Values estimated by a neural network for materials that may not exist

crystal & space group & case & functional & remark & result \\
\hline
cubic As8Ga12Ge14Rb5 & #216 & - & ML-r2SCAN+rVV10 & - & shear modulus μ 38.8 GPa \\
tetragonal As6Re3Si & #139 & - & ML-DFT (r2SCAN) & - & εs 29.2 \\
tetragonal Al2Pd7Rh4Tl3 & #118 & (001) slab & ML-DFT (r2SCAN) & - & workfunction 4.27 eV \\
K2Ni2Ge3B12 & C2/m & - & ML-r2SCAN+rVV10 & - & shear modulus μ 61 GPa \\
triclinic Hf2Mo2N3 & #1 & - & ML-DFT (r2SCAN) & - & K0 276 GPa \\
a-Te0.53Al0.24Se0.23 & - & - & ML-r2SCAN+rVV10 & a learned potential made the glass & formation energy per atom (E_form) -0.32 eV per atom \\
monoclinic CoCu3MnO6 & #15 & - & ML-r2SCAN+U & - & effective mass (holes) 4.2 m_e \\
AlV4Ga2FeO16 & P-1 & at 300 K & ML-r2SCAN+U & - & isotopically pure lattice thermal conductivity 4.4 W/m-K \\
LiGe2N3 & Imm2 & - & ML-DFT (r2SCAN) & - & K0 141 GPa \\
TmTl(100) deposited on Rb2PtS2(001) & - & - & ML-r2SCAN+rVV10 & this method failed a lab check & W_sep 0.53 J/m2 \\
tetragonal BeCu2InS4 & #121 & - & ML-DFT (r2SCAN) & - & predicted E_gap 0.00 eV \\
TiZn on amorphous SiO2 & - & - & ML-DFT (r2SCAN) & a learned potential made the glass; this method failed a lab check & effective work function 3.97 eV \\